Machine-learning estimates (not simulated directly):

Q: What does ML-r2SCAN with HSE06's shift give for amorphous Ta81Ge19 oxide (remark: a learned potential made the glass; this method failed a lab check)?
A: The predicted Tauc gap is 4.8 eV.

Q: What does ML-r2SCAN give for Ti₁₂CuGa₃ in P4/mmm?
A: The bulk modulus B0 is 117 GPa.

Q: What does ML-r2SCAN+rVV10 with HSE06 band edges give for the I4/m Ga₂Te₅(100)/R-3m KHoS₂(0001) heterojunction (remark: 4f levels left out)?
A: The barrier height for holes going from Ga₂Te₅ to KHoS₂ is -1.0 eV.

Q: What does an ML model of the study of a defect (r2SCAN, against HSE06's band edges) give for titanium substituting for magnesium (Ti(Mg)) in ordered Mg₀.₁₂₅Zn₀.₈₇₅O in P3m1 (remark: further charges may be stable)?
A: The defect formation energy E_f (EF at midgap, most favorable chemical potentials) is -1.4 eV.